{"compound": "K3AsS4 (potassium thioarsenate)", "space_group": "Pnma, No. 62", "method": "ML-r²SCAN+rVV10 shifted to the HSE06 gap", "index of refraction for c-polarized light (589 nm)": 2.05}
{"compound": "In3Cr2Si4", "space_group": "C2/m, No. 12", "method": "ML-r2SCAN", "luminous transmittance T_lum for a 10 nm thin film [%]": 15.9}